Estimated by a model fitted to DFT

formula & functional & remark & work of separation [J/m²] \\
\hline
monoclinic Pt3Si(11-1)/body-centered cubic Li(110) & ML-r2SCAN+rVV10 & - & 3.02 \\
Fm-3m RbF(100) on Fm-3m CaF2(110) & ML-r2SCAN+rVV10 & - & 0.45 \\
CoSi(001) covered by Al(001) & ML-r2SCAN+rVV10 & this method has passed no lab check, and failed one on pairs that react & 2.84 \\
tetragonal V8N(100)/cubic GaSb(110) & ML-r2SCAN+rVV10 & this method failed a lab check: work of separation & 2.98 \\